Properties predicted by machine learning for materials that may not exist (not simulated directly)

ML-r2SCAN gives Na3Y(CO3)3 (#40) (temperature: 300) a mean lattice thermal conductivity with one isotope of each element at 300 K by the Boltzmann equation in r2SCAN of 1.02 W/(m K).
ML-r2SCAN predicts that Fr2Hf2NpPdO10 (#160) (at 300 K) has an isotopically pure lattice thermal conductivity of 2.98 W/(m K).
ML-r2SCAN gives Cs4PoSe3 (#4) a mean lattice thermal conductivity with one isotope of each element at 300 K by the Boltzmann equation in r2SCAN of 0.289 W/(m K).
ML-r2SCAN predicts that Lu6GeRh2O14 (#15) has a mean lattice thermal conductivity with one isotope of each element at 300 K by the Boltzmann equation in r2SCAN of 3.9 W/(m K).
ML-r2SCAN+rVV10 gives ScBe3As3 (#148) (at 300 K) an isotopically pure lattice thermal conductivity of 11.9 W/(m K).
ML-r2SCAN+rVV10 predicts that ArCsHoSe4 (#166) (temperature: 300) has a mean lattice thermal conductivity with one isotope of each element at 300 K by the Boltzmann equation in r2SCAN of 0.88 W/(m K).
ML-r2SCAN+rVV10 gives CsKSn3Se3S4 (#2) a mean lattice thermal conductivity with one isotope of each element at 300 K by the Boltzmann equation in r2SCAN of 0.47 W/(m K).
ML-r2SCAN gives Ca2LaB3O8 (#14) (at 300 K) an isotopically pure lattice thermal conductivity of 2.12 W/(m K).
ML-r2SCAN+U predicts that NiV4(PO4)6 (P-1) (at 300 K) has an isotopically pure lattice thermal conductivity of 3.5 W/(m K).
ML-r2SCAN predicts that Tm6WO12 (#148) (at 300 K) has an isotopically pure lattice thermal conductivity of 4.3 W/(m K).
ML-r2SCAN+rVV10 predicts that BeMoO4 (beryllium molybdate) (#15) (at 300 K) has an isotopically pure lattice thermal conductivity of 6.8 W/(m K).
ML-r2SCAN+rVV10 gives Ag2CdSnTe4 (#44) (at 300 K) an isotopically pure lattice thermal conductivity of 0.92 W/(m K).
ML-r2SCAN predicts that KMgP (#129) has a mean lattice thermal conductivity with one isotope of each element at 300 K by the Boltzmann equation in r2SCAN of 5.1 W/(m K).
ML-r2SCAN gives Ba2SiSe3F2 (#62) (at 300 K) an isotopically pure lattice thermal conductivity of 1.56 W/(m K).
ML-r2SCAN predicts that Pb2Ta2O7 (lead pyrotantalate) (#2) has a mean lattice thermal conductivity with one isotope of each element at 300 K by the Boltzmann equation in r2SCAN of 1.45 W/(m K).
ML-r2SCAN gives SrAlGeH (#156) (at 300 K) an isotopically pure lattice thermal conductivity of 9.3 W/(m K).
ML-r2SCAN predicts that KSn (#142) has a mean lattice thermal conductivity with one isotope of each element at 300 K by the Boltzmann equation in r2SCAN of 0.37 W/(m K).
ML-r2SCAN+U predicts that Na4WO2N2 (P1) (at 300 K) has an isotopically pure lattice thermal conductivity of 3.4 W/(m K).
ML-r2SCAN+U predicts that BiCoTeO6 (#163) (at 300 K) has an isotopically pure lattice thermal conductivity of 7.9 W/(m K).
ML-r2SCAN gives SrCu2O2 (#141) a mean lattice thermal conductivity with one isotope of each element at 300 K by the Boltzmann equation in r2SCAN of 2.44 W/(m K).
ML-r2SCAN+rVV10 gives Sr3S2Se (#71) (at 300 K) an isotopically pure lattice thermal conductivity of 9.3 W/(m K).
ML-r2SCAN+rVV10 gives K3P5O14 (#2) (temperature: 300) a mean lattice thermal conductivity with one isotope of each element at 300 K by the Boltzmann equation in r2SCAN of 0.85 W/(m K).
ML-r2SCAN+U gives Tb2NiRuO6 (#14) (at 300 K) an isotopically pure lattice thermal conductivity of 5.8 W/(m K).
ML-r2SCAN+rVV10 predicts that BaSnTe4 (#125) (at 300 K) has an isotopically pure lattice thermal conductivity of 0.86 W/(m K).
ML-r2SCAN+rVV10 predicts that LiGaCu2Te2S4 (#9) has a mean lattice thermal conductivity with one isotope of each element at 300 K by the Boltzmann equation in r2SCAN of 2.01 W/(m K).
ML-r2SCAN+rVV10 predicts that Mg2SnPt2S6 (Pc) (temperature: 300) has a mean lattice thermal conductivity with one isotope of each element at 300 K by the Boltzmann equation in r2SCAN of 4.3 W/(m K).
ML-r2SCAN gives NaBe2BO4 (#81) (temperature: 300) a mean lattice thermal conductivity with one isotope of each element at 300 K by the Boltzmann equation in r2SCAN of 20.9 W/(m K).
ML-r2SCAN predicts that Mg3Cd3Te4Se2O18 (P-1) (at 300 K) has an isotopically pure lattice thermal conductivity of 1.81 W/(m K).
ML-r2SCAN predicts that CaAgAsO4 (#82) has a mean lattice thermal conductivity with one isotope of each element at 300 K by the Boltzmann equation in r2SCAN of 1.30 W/(m K).
ML-r2SCAN+rVV10 gives CdMg4Te5 (P3m1) a mean lattice thermal conductivity with one isotope of each element at 300 K by the Boltzmann equation in r2SCAN of 5.8 W/(m K).
ML-r2SCAN predicts that Sr2In2HgRh4O12 (#8) has a mean lattice thermal conductivity with one isotope of each element at 300 K by the Boltzmann equation in r2SCAN of 4.7 W/(m K).
ML-r2SCAN gives Na2Te2O7 (#2) a mean lattice thermal conductivity with one isotope of each element at 300 K by the Boltzmann equation in r2SCAN of 2.21 W/(m K).